{"compound": "amorphous AlO1.09N0.27/Si gate stack", "method": "ML-r²SCAN with hybrid band edges", "remark": "a learned potential made the glass; this method failed a lab check", "conduction band discontinuity (insulator minus the semiconductor) [eV]": 1.29}
{"compound": "amorphous B0.7Hf0.3O1.41N0.16/4H-SiC gate stack", "method": "ML-r²SCAN with hybrid band edges", "remark": "a learned potential made the glass; this method failed a lab check", "conduction band discontinuity (insulator minus the semiconductor) [eV]": 1.98}
{"compound": "amorphous Al0.9Ba0.1O1.45/Si gate stack", "method": "ML-r²SCAN with hybrid band edges", "remark": "a learned potential made the glass; this method failed a lab check", "conduction band discontinuity (insulator minus the semiconductor) [eV]": 1.61}
{"compound": "amorphous Y0.9La0.1O1.09N0.27 on 4H-SiC", "method": "ML-r²SCAN with hybrid band edges", "remark": "a learned potential made the glass; this method failed a lab check", "conduction band discontinuity (insulator minus the semiconductor) [eV]": -0.24}
{"compound": "amorphous Ti0.8Y0.2O1.38N0.35/4H-SiC gate stack", "method": "ML-r²SCAN with hybrid band edges", "remark": "a learned potential made the glass; this method failed a lab check", "conduction band discontinuity (insulator minus the semiconductor) [eV]": -0.77}
{"compound": "amorphous Hf0.7Nb0.3O2.15 on GaN", "method": "ML-r²SCAN with hybrid band edges", "remark": "a learned potential made the glass; this method failed a lab check", "conduction band discontinuity (insulator minus the semiconductor) [eV]": 1.22}
{"compound": "amorphous Lu0.8Hf0.2O1.37N0.15 on 4H-SiC", "method": "ML-r²SCAN with hybrid band edges", "remark": "a learned potential made the glass; this method failed a lab check", "conduction band discontinuity (insulator minus the semiconductor) [eV]": 0.14}
{"compound": "amorphous Ga0.8Zr0.2O0.97N0.42 on GaN", "method": "ML-r²SCAN with hybrid band edges", "remark": "a learned potential made the glass; this method failed a lab check", "conduction band discontinuity (insulator minus the semiconductor) [eV]": 0.43}